Q: What does ML-r²SCAN+rVV10 give for tetragonal Bi₄Sc₃CaSr₂ (P4̄m2)?
A: The interband imaginary permittivity ε″ at 0.5 eV is 10.2.

Q: What does ML-r2SCAN meta-GGA give for orthorhombic Sc₄Zr₂₁Y₄La (Cmm2)?
A: The interband imaginary permittivity ε″ at 0.5 eV is 85.

Task: estimate the ML-r2SCAN meta-GGA result for monoclinic HfPdCa₄ (C2/c).
Answer: interband imaginary permittivity ε″ at 0.5 eV 67

Task: estimate the ML-r2SCAN meta-GGA result for Ca3Sb8Bi (R3m).
Answer: interband imaginary permittivity ε″ at 0.5 eV 74

Q: What does ML-r2SCAN meta-GGA give for orthorhombic Ni₃FeY₃ (Cmcm)?
A: The interband imaginary permittivity ε″ at 0.5 eV is 69.

Task: estimate the ML-r2SCAN meta-GGA result for hexagonal Ru₃VMnMg (P6̄2m).
Answer: interband imaginary permittivity ε″ at 0.5 eV 68

Q: What does ML-r2SCAN meta-GGA give for rhombohedral CuPd₃Gd₄ (R3̄m)?
A: The interband imaginary permittivity ε″ at 0.5 eV is 48.

Q: What does ML-r2SCAN meta-GGA give for orthorhombic AlZnAg₂Yb (Imm2)?
A: The interband imaginary permittivity ε″ at 0.5 eV is 96.

Q: What does ML-r2SCAN meta-GGA give for rhombohedral Pd₁₆SnCo₈V₆Mg₂ (R3̄m)?
A: The interband imaginary permittivity ε″ at 0.5 eV is 89.

Q: What does ML-r2SCAN meta-GGA give for monoclinic Mn₄Ir₃La₂ (C2/m)?
A: The interband imaginary permittivity ε″ at 0.5 eV is 53.

Task: estimate the ML-r2SCAN meta-GGA result for Ca2ZrPaFe4B4Ir (P-62m).
Answer: interband imaginary permittivity ε″ at 0.5 eV 52

Q: What does ML-r2SCAN meta-GGA give for trigonal Ba₁₂CuSi₂Ge₂Pt (P3m1)?
A: The interband imaginary permittivity ε″ at 0.5 eV is 16.1.

Q: What does ML-r2SCAN meta-GGA give for Sr2Au2Sn3 (P-62m)?
A: The interband imaginary permittivity ε″ at 0.5 eV is 58.

Task: estimate the ML-r2SCAN meta-GGA result for rhombohedral Ir₄Mo₉Ga₃Al₄Sc₅ (R3̄m).
Answer: interband imaginary permittivity ε″ at 0.5 eV 59

Q: What does ML-r2SCAN meta-GGA give for orthorhombic MnTbB₄ (Pbam)?
A: The interband imaginary permittivity ε″ at 0.5 eV is 37.2.

Q: What does ML-r²SCAN+rVV10 give for orthorhombic Zn₃Ti₂Sb₄P (Pmma)?
A: The interband imaginary permittivity ε″ at 0.5 eV is 34.8.

Q: What does ML-r2SCAN meta-GGA give for cubic Ga₄GeAs₃ (P4̄3m)?
A: The interband imaginary permittivity ε″ at 0.5 eV is 16.6.

Task: estimate the ML-r2SCAN meta-GGA result for trigonal In₂PtRh₃Y₂ (P3m1).
Answer: interband imaginary permittivity ε″ at 0.5 eV 82

Q: What does ML-r2SCAN meta-GGA give for orthorhombic V₄EuSr₃O₁₄ (Pmma)?
A: The interband imaginary permittivity ε″ at 0.5 eV is 2.84.

Q: What does ML-r2SCAN meta-GGA give for tetragonal SnAlMn₄Ge (P4mm)?
A: The interband imaginary permittivity ε″ at 0.5 eV is 54.

Q: What does ML-r2SCAN meta-GGA give for monoclinic Pd₃ZrSc (C2/m)?
A: The interband imaginary permittivity ε″ at 0.5 eV is 59.

Task: estimate the ML-r2SCAN meta-GGA result for cubic Rh₇Er₄Ge₆ (Im3̄m).
Answer: interband imaginary permittivity ε″ at 0.5 eV 38.8

Task: estimate the ML-r2SCAN meta-GGA result for Ba2Zn3Al (Cm).
Answer: interband imaginary permittivity ε″ at 0.5 eV 56

Q: What does ML-r2SCAN meta-GGA give for tetragonal Mg₃AgY (I4mm)?
A: The interband imaginary permittivity ε″ at 0.5 eV is 78.